These calculated values have been blurred a little, so none is exact

alpha-Al2O3 (R-3c, No. 167), silicon incorporated on the aluminum sublattice paired with zirconium incorporated on the aluminum sublattice (Si_Al–Zr_Al) by approximate DFT-HSE06 → association energy (Si_Al[+] + Zr_Al[+] -> (Si_Al-Zr_Al)[2+], energy cost of separating the pair) -0.86 eV
beta-Ga2O3 (C2/m, No. 12), aluminum incorporated on the gallium sublattice paired with tin incorporated on the gallium sublattice (Al_Ga–Sn_Ga) by approximate DFT-HSE06 → association energy (Al_Ga[0] + Sn_Ga[+] -> (Al_Ga-Sn_Ga)[+], energy cost of separating the pair) -0.23 eV
monoclinic ZrO2, nitrogen incorporated on the oxygen sublattice paired with yttrium incorporated on the zirconium sublattice (N_O–Y_Zr) by approximate DFT-HSE06 → association energy (neutral defects, energy cost of separating the pair) 1.54 eV
romarchite (SnO), gallium incorporated on the tin sublattice paired with nitrogen incorporated on the oxygen sublattice (Ga_Sn–N_O) by approximate DFT-HSE06 → association energy (Ga_Sn[+] + N_O[−] -> (Ga_Sn-N_O)[0], energy cost of separating the pair) 0.29 eV
cubic ZnSe, indium incorporated on the zinc sublattice paired with nitrogen incorporated on the selenium sublattice (In_Zn–N_Se) by approximate DFT-HSE06 → association energy (n-type limit, EF = Ec, energy cost of separating the pair) 0.56 eV
hexagonal GaN, arsenic incorporated on the nitrogen sublattice paired with an interstitial hydrogen atom (As_N–H_i) by approximate DFT-HSE06 → association energy (As_N[0] + H_i[+] -> (As_N-H_i)[+], energy cost of separating the pair) 0.02 eV
monoclinic HfO2, indium incorporated on the hafnium sublattice paired with lanthanum incorporated on the hafnium sublattice (In_Hf–La_Hf) by approximate DFT-HSE06 (remark: the host may rearrange around In_Hf–La_Hf(0)) → association energy (In_Hf[0] + La_Hf[0] -> (In_Hf-La_Hf)[0], energy cost of separating the pair) 1 eV
alpha-quartz SiO2 (P3221), Al on Si's site next to N on O's site by approximate DFT-HSE06 (remark: the host may rearrange around Al_Si–N_O(+2)) → association energy (Al_Si[+] + N_O[+] -> (Al_Si-N_O)[2+], energy cost of separating the pair) 2.03 eV
zinc-blende GaAs (F-43m), Mg on Ga's site next to Sn on Ga's site by approximate DFT-HSE06 → association energy (neutral defects, energy cost of separating the pair) 1.73 eV
wurtzite AlN (P6_3mc, No. 186), hafnium incorporated on the aluminum sublattice paired with titanium incorporated on the aluminum sublattice (Hf_Al–Ti_Al) by approximate DFT-HSE06 → association energy (neutral defects, energy cost of separating the pair) 1.64 eV
CaF2 (Fm-3m), La on Ca's site next to a vacancy of F by approximate DFT-HSE06 (remark: the host may rearrange around La_Ca(-2); some electrons of La_Ca(-2) may be the host's own; a lower state of La_Ca(-2) may be missing) → association energy (n-type limit, EF = Ec, energy cost of separating the pair) -0.06 eV
β-Si3N4, carbon incorporated on the nitrogen sublattice paired with phosphorus incorporated on the silicon sublattice (C_N–P_Si) by approximate DFT-HSE06 → association energy (neutral defects, energy cost of separating the pair) 4.22 eV